crystal, space group, method, m_e* [m_e]
Fe2Rh2O7·2H2O, P21/c, ML-r²SCAN+U, 7